Estimated by a model fitted to DFT

Formula & Space group & Case & Functional & Remark & Result \\
\hline
hafnon (HfSiO$_{4}$) & - & defect pair of a Cd-on-Si substitution and a Ti-on-Hf substitution & surrogate hybrid DFT (HSE06) & shallow levels aren't counted & (+2/+1) CTL below the CBM 7.21 eV \\
polar orthorhombic HfO$_{2}$ & - & $\mathrm{Mn_{i}}$ diffusion, 2+ charge state & estimated DFT (r2SCAN) & - & migration barrier 2.72 eV \\
monoclinic ZrO$_{2}$ & #14 & defect pair of a Ti-on-Zr substitution and Cr at an interstitial site & surrogate hybrid DFT (HSE06) & shallow levels aren't counted & (+4/+3) CTL above the VBM 0.22 eV \\
zinc-blende ZnSe & - & vacancy-assisted diffusion of substitutional F on Se sites, 1+ charge state & ML-estimated DFT (r2SCAN) & - & migration barrier 2.18 eV \\
α-Al$_{2}$O$_{3}$ & - & defect pair of a W-on-Al substitution and H at an interstitial site & estimated hybrid DFT (HSE06) & shallow levels aren't counted & (+3/+2) CTL above the VBM 2.85 eV \\
4H-SiC & - & defect pair of a Sn-on-C substitution and a vanadium-on-Si substitution & surrogate hybrid DFT (HSE06) & shallow levels aren't counted & (+2/+1) CTL above the VBM 0.32 eV \\
zinc-blende AlAs & - & $\mathrm{Ru_{i}}$ diffusion, neutral charge state & estimated DFT (r2SCAN) & - & migration barrier 1.07 eV \\
bixbyite In$_{2}$O$_{3}$ & #206 & defect pair of a C-on-O substitution and vanadium at an interstitial site & estimated hybrid DFT (HSE06) & shallow levels aren't counted & (+3/+1) CTL above the VBM 2.03 eV \\
rutile (TiO$_{2}$) & - & defect pair of a S-on-O substitution and Cr at an interstitial site & ML-estimated hybrid DFT (HSE06) & - & complex binding energy (energy cost of separating the pair) for ($\mathrm{S_{O}}$-$\mathrm{Cr_{i}}$)$^{+7}$ from $\mathrm{S_{O}}^{+4}$ + $\mathrm{Cr_{i}}^{+3}$ -0.48 eV \\
diamond cubic Si & - & defect pair of substitutional Ru and Ni at an interstitial site & ML-hybrid DFT (HSE06) & shallow levels aren't counted & (+1/0) CTL above the VBM 0.72 eV \\
h-BN & #194 & defect pair of a Mo-on-B substitution and Mn at an interstitial site & ML-hybrid DFT (HSE06) & - & complex binding energy (energy cost of separating the pair) for ($\mathrm{Mo_{B}}$-$\mathrm{Mn_{i}}$)$^{0}$ from $\mathrm{Mo_{B}}^{0}$ + $\mathrm{Mn_{i}}^{0}$ 2.5 eV \\
tetragonal rutile SnO$_{2}$ & - & defect pair of a K-on-Sn substitution and a Sb-on-Sn substitution & ML-hybrid DFT (HSE06) & shallow levels aren't counted & donor ionization energy (+1/0) 2.34 eV \\
hexagonal GeO$_{2}$ & - & defect pair of a Be-on-Ge substitution and a missing O atom & ML-estimated hybrid DFT (HSE06) & - & complex binding energy (energy cost of separating the pair) for ($\mathrm{Be_{Ge}}$-$\mathrm{v_{O}}$)$^{-2}$ from $\mathrm{Be_{Ge}}^{-2}$ + $\mathrm{v_{O}}^{0}$ 0.34 eV \\
β-Ga2O3 & C2/m & Al on Ga's site next to W on Ga's site & surrogate hybrid DFT (HSE06) & - & complex binding energy (energy cost of separating the pair) for Fermi level at the conduction band minimum -0.04 eV \\
2H-WS$_{2}$ & #194 & defect pair of a Te-on-S substitution and the S self-interstitial & surrogate hybrid DFT (HSE06) & - & complex binding energy (energy cost of separating the pair) for Fermi level in the middle of the gap -0.09 eV \\
diamond-cubic Ge & - & defect pair of substitutional Y and Li at an interstitial site & surrogate hybrid DFT (HSE06) & - & complex binding energy (energy cost of separating the pair) for neutral defects 1.2 eV \\
wurtzite GaN & - & defect pair of a Cd-on-Ga substitution and a Ta-on-Ga substitution & estimated hybrid DFT (HSE06) & - & complex binding energy (energy cost of separating the pair) for ($\mathrm{Cd_{Ga}}$-$\mathrm{Ta_{Ga}}$)$^{0}$ from $\mathrm{Cd_{Ga}}^{-1}$ + $\mathrm{Ta_{Ga}}^{+1}$ 0.69 eV \\
zinc-blende GaAs & - & defect pair of a Br-on-As substitution and a missing Ga atom & ML-hybrid DFT (HSE06) & - & complex binding energy (energy cost of separating the pair) for Fermi level at the valence band maximum 1.45 eV \\
periclase (MgO) & - & defect pair of an As-on-O substitution and Cu at an interstitial site & estimated hybrid DFT (HSE06) & - & complex binding energy (energy cost of separating the pair) for Fermi level in the middle of the gap 1.29 eV \\
diamond (C) & - & defect pair of substitutional B and Cr at an interstitial site & estimated hybrid DFT (HSE06) & shallow levels aren't counted & (+1/0) CTL above the VBM 3.09 eV \\
zinc-blende InP & F-43m & Se on P's site next to interstitial Li & ML-predicted hybrid DFT (HSE06) & - & complex binding energy (energy cost of separating the pair) for ($\mathrm{Se_{P}}$-$\mathrm{Li_{i}}$)$^{+2}$ from $\mathrm{Se_{P}}^{+1}$ + $\mathrm{Li_{i}}^{+1}$ -0.4 eV \\
fluorite-type NiSi$_{2}$ & - & vacancy-assisted diffusion of substitutional Ba on Ni sites & estimated DFT (r2SCAN) & - & migration barrier 3.19 eV \\
β-Si$_{3}$N$_{4}$ & - & defect pair of a Hf-on-Si substitution and a Li-on-Si substitution & estimated hybrid DFT (HSE06) & - & complex binding energy (energy cost of separating the pair) for ($\mathrm{Hf_{Si}}$-$\mathrm{Li_{Si}}$)$^{0}$ from $\mathrm{Hf_{Si}}^{0}$ + $\mathrm{Li_{Si}}^{0}$ 0.71 eV \\
Si2N2O & Cmc21 & Ag migration by the interstitial mechanism, orthorhombic, charge +2 & ML-estimated DFT (r2SCAN) & - & migration barrier 0.71 eV \\